V3Ir (space group Pmmn) was studied in ML-r2SCAN, where its logarithmic volume derivative of the magnetic moment equals 10.7.
VGa2Tc9Ge2W2 (space group I4/mmm) was studied in ML-r2SCAN, where its logarithmic volume derivative of the magnetic moment equals 6.9.
V3Cr3C8 (space group Pmm2) was studied in ML-r2SCAN, where its logarithmic volume derivative of the magnetic moment equals 7.1.
Tl$_{4}$Co$_{3}$F$_{10}$ (space group P$\bar{1}$, #2) was studied in ML-r²SCAN+U, where its logarithmic volume derivative of the magnetic moment equals 0.0.
Y2RhIrGa (space group Imm2) was studied in ML-r2SCAN, where its logarithmic volume derivative of the magnetic moment equals 2.5.
Within ML-r²SCAN+rVV10, BaCaMn2C2 (space group P-3) is found to have a logarithmic volume derivative of the magnetic moment of 0.9.
Within ML-r²SCAN+U, CsFe2Sb5O16 (space group Pc) is found to have a logarithmic volume derivative of the magnetic moment of 0.0.
ThCo$_{2}$C$_{2}$ (space group I4/mmm, #139) was studied in ML-r2SCAN, where its logarithmic volume derivative of the magnetic moment equals 3.3.
Within ML-r²SCAN+U, Fe7CoF24 (space group Pmma) is found to have a logarithmic volume derivative of the magnetic moment of 0.0.
Li$_{12}$Ir$_{9}$Au$_{2}$F$_{13}$ (space group P6$_{3}$/mmc, #194) was studied in ML-r²SCAN+rVV10, where its logarithmic volume derivative of the magnetic moment equals 1.6.
ScRuPt6 (space group P4/mmm) was studied in ML-r2SCAN, where its logarithmic volume derivative of the magnetic moment equals 1.2.
Within ML-r2SCAN, Y$_{2}$MnAgC (space group P4/mmm, #123) is found to have a logarithmic volume derivative of the magnetic moment of 0.7.
Within ML-r2SCAN, Ni$_{9}$GaGe$_{2}$ (space group P4/mmm, #123) is found to have a logarithmic volume derivative of the magnetic moment of 1.6.
Within ML-r²SCAN+U, CaV$_{3}$O(PO$_{4}$)$_{3}$ (space group P2$_{1}$/m, #11) is found to have a logarithmic volume derivative of the magnetic moment of 0.1.
Within ML-r2SCAN, VMn5Sn2 (space group I4/mmm) is found to have a logarithmic volume derivative of the magnetic moment of 0.8.